Predictions of a model fitted to DFT for known or invented materials (not first-principles results).

Within ML-r2SCAN, La2IrGe2 (I41/amd) is found to have an estimated band gap of 0.00 eV.

Within ML-r2SCAN, InKO<sub>6</sub>Te<sub>2</sub> (Pnma) is found to have an estimated band gap of 3.42 eV.

CrFe<sub>2</sub>O<sub>18</sub>Se<sub>6</sub>V<sub>3</sub> (P-1) was studied in ML-r2SCAN+U, where its estimated band gap equals 0.99 eV.

Within ML-r2SCAN+U, RbLiPu2O4 (Cmcm) is found to have an estimated band gap of 0.93 eV.